Estimates, from a fitted model

OK so YCl3F6 has an ML-estimated high-frequency dielectric constant of 1.84.

OK so Pb2Mg2Fe12O22 has an ML-estimated high-frequency dielectric constant of 6.7.